β-Al0.75In0.25GaO3/β-Al1.5In0.5O3 on β-Ga2O3(010)
functional: an ML model of a dielectric-dependent hybrid+SOC
remark: this method failed a lab check
CBM of β-Al1.5In0.5O3 relative to β-Al0.75In0.25GaO3: 0.30 eV

hafnium silicate covered by Hf3Sc
functional: ML-DFT (r2SCAN)
remark: a learned potential made the glass; this method failed a lab check
effective work function of the metal on the dielectric: 3.80 eV

L12 HoAl3
functional: ML-DFT (r2SCAN)
K_0: 84 GPa

tetragonal Mg4FeGe [P4/nbm, no. 125]
functional: ML-DFT (PBEsol)
G: 33.3 GPa

silver gallium sulfide (101)/lanthanum oxysulfide (0001) interface
functional: ML-r2SCAN+rVV10
remark: this method failed a lab check
ideal work of separation (W_sep): 0.75 J/m²

cubic Sc3Al5O12 [Ia-3d, no. 230], (110) facet, from the bulk band edges
functional: ML-DFT (r2SCAN)
E_vac − E_VBM: 7.53 eV

monoclinic La2Sc4WN8 [C2/m, no. 12]
functional: ML-DFT (r2SCAN)
formation enthalpy: -1.64 eV per atom

Sc3AuTe2 [Imm2]
functional: ML-DFT (r2SCAN)
estimated band gap E_g: 0.00 eV

tetragonal Cd3SiO5 [P4/nmm, no. 129], hydrogen at an interstitial site (H_{i})
functional: ML-DD-RSH-CAM
remark: further charges may be stable
(+/0) thermodynamic transition level above the valence band edge: 3.69 eV

film of La3S4 on Cd2SeTe (001)
functional: ML-r2SCAN with HSE06 band edges
remark: this method failed a lab check
φ_Bn: -0.29 eV

ZnSb2Br2 [I23]
functional: ML-rev-vdW-DF2
formation enthalpy: -0.39 eV per atom

CaAg (001) on a TlAgTe (001) substrate
functional: ML-r2SCAN+rVV10 with HSE06 band edges
remark: this method failed a lab check
φ_Bn: 0.16 eV

melt-quenched amorphous In16Ga12.2Sn6.8Si3O62
functional: ML-DFT (r2SCAN)
remark: a learned potential made the glass
ε(0): 13.4

orthorhombic CaTi2O5 [Cmcm, no. 63]
functional: ML-r2SCAN+U
K_0: 153 GPa

cubic La3SiCl3 [I4132, no. 214]
functional: ML-r2SCAN+rVV10
G: 20.5 GPa

YInS3 [Cmc21]
functional: ML-DFT (r2SCAN)
K_0: 28.0 GPa

single-layer germanium monosulfide contacted by bismuth (0001)
functional: ML-r2SCAN+rVV10 with HSE06 band edges
remark: this method failed a lab check
φ_Bn: 1.06 eV

Nb [Im-3m], dilute Cu solute
functional: ML-DFT (r2SCAN)
solution energy relative to the elemental solute: 0.46 eV

interface between aluminum (111) and calcium carbonate (10−14)
functional: ML-r2SCAN+rVV10 with HSE06 band edges
φ_Bn: 2.77 eV

orthorhombic NaLu2CuS4 [Cmcm, no. 63]
functional: ML-DD-r2SCANH with spin-orbit coupling
estimated band gap E_g: 2.33 eV

rhombohedral MgCdSeS [R3m, no. 160]
functional: ML-hybrid DFT (HSE06)
optical permittivity ε_opt: 4.83

N in Al at 600 K
functional: ML-DFT (r2SCAN)
free energy of solute segregation to grain boundaries: -0.35 eV

junction between In0.1875Ga0.8125As0.3125Sb0.6875 and In0.1875Al0.6875Ga0.125As0.125Sb0.875 on a (001) InAs substrate
functional: ML-HSE06+SOC
remark: this method failed a lab check
CBM of In0.1875Al0.6875Ga0.125As0.125Sb0.875 relative to In0.1875Ga0.8125As0.3125Sb0.6875: 0.81 eV

tetragonal In2SnSe [P-4m2, no. 115]
functional: ML-DFT (r2SCAN)
K_0: 40.7 GPa

monoclinic PbZrO3 [C2, no. 5]
functional: ML-r2SCAN+rVV10
electron effective mass m*: 0.57 m_0

FeCo (110)/nickel oxide (100) interface
functional: ML-r2SCAN+rVV10
remark: this method failed a lab check
ideal work of separation (W_sep): 2.10 J/m²

trigonal Ge3PdIr2 [P-3m1, no. 164]
functional: ML-DFT (r2SCAN)
estimated band gap E_g: 0.00 eV

tetragonal ZnGeAs2 [I-42d, no. 122], (001) facet, from the bulk band edges
functional: ML-hybrid DFT (HSE06)
E_vac − E_VBM: 5.28 eV

tetragonal Fe8Co3Rh [P4/mmm, no. 123], (001) facet
functional: ML-DFT (r2SCAN)
workfunction: 3.99 eV

Ru3Sn4 [R-3m], (01-12) surface
functional: ML-DFT (r2SCAN)
workfunction: 4.44 eV

orthorhombic Dy4Hf2Tl2Bi3Mo [Cmmm, no. 65], (010) facet
functional: an ML model of the study of adsorption in HSE06 (starting from r2SCAN's structures)
H adsorption energy (HSE06): -0.47 eV

palladium (111)/Ir2Si (001) interface
functional: ML-r2SCAN+rVV10
remark: this method failed a lab check
ideal work of separation (W_sep): 4.23 J/m²